Surrogate-model predictions

compound; space group; case; functional; result
monoclinic HfO2; P21/c; complex of the Ni-on-Hf substitution and Al on the Hf sublattice at nearest-neighbour separation; ML-predicted HSE06; energy gain upon Al_Hf(-1) + Ni_Hf(0) → Al_Hf–Ni_Hf(-1) 0.58 eV
diamond cubic Si; Fd-3m; Pt on Si's site next to interstitial Cl; ML-HSE06; defect-pair binding energy for Pt_Si(0) + Cl_i(+1) → Pt_Si–Cl_i(+1) 0.96 eV
zinc-blende GaAs; -; Se on As's site next to Si on As's site; ML-estimated HSE06; binding energy, neutral complex from neutral partners 1.63 eV
bulk 2H-MoS2; -; Ta occupying one Mo site and Te occupying one S site on neighbouring sites; surrogate HSE06; binding energy at E_F = the valence band's top 0.23 eV
α-quartz SiO2; -; N on O's site next to Na on Si's site; surrogate HSE06; binding energy associated with N_O(0) + Na_Si(-2) → N_O–Na_Si(-2) 1.56 eV
alpha-quartz GeO2; P3121; complex of Lu at a Ge site and Si replacing an O atom; ML-estimated HSE06; neutral complex dissociation energy 2.73 eV
rutile SnO2; P42/mnm; Li_Sn substitutional defect next to B substituting for Sn; ML-estimated HSE06; binding energy for all-neutral constituents 1.8 eV
wurtzite AlN; -; complex of iron substituting for aluminum and titanium replacing an aluminum atom; ML-HSE06; energy gain upon Fe_Al(-1) + Ti_Al(+1) → Fe_Al–Ti_Al(0) 0.85 eV
zinc-blende InP; -; one Be atom in place of a host In atom in the first coordination shell of Ga occupying one P site; surrogate HSE06; complex binding energy, Be_In(-1) + Ga_P(-1) → Be_In–Ga_P(-2) -0.04 eV
4H-SiC; P63mc; Bi substituting for Si and the As-on-Si substitution side by side; ML-predicted HSE06; binding energy with the Fermi level at the conduction band's bottom 0.42 eV
bulk 2H-WS2; -; Hf-on-W substitution and interstitial C side by side; ML-predicted HSE06; binding energy for Hf_W(-2) + C_i(+1) → Hf_W–C_i(-1) 1.63 eV
2H-WSe2; P63/mmc; single Mg atom replacing W next to Sc on the W sublattice; estimated HSE06; complex binding energy for total charge +1 1.29 eV
zinc-blende ZnS; F-43m; Ba_Zn-Ge_Zn pair; ML-HSE06; binding energy for Ba_Zn(0) + Ge_Zn(+2) → Ba_Zn–Ge_Zn(+2) 0.24 eV
InGaZnO4; P2/m; hafnium in place of one gallium atom paired with silicon in place of one indium atom, an ordered alloy; ML-predicted HSE06; binding energy, neutral complex from neutral partners -0.03 eV
wurtzite GaN; -; nearest-neighbour pair of Ba at a site normally held by Ga and the V_Ga defect; ML-predicted HSE06; binding energy evaluated at the conduction band's bottom -0.21 eV
antiferrodistortive SrTiO3; -; Al replacing a Ti atom next to a Br atom occupying an O site; ML-predicted HSE06; pair binding energy (Al_Ti(-1) + Br_O(+3) → Al_Ti–Br_O(+2)) 0.74 eV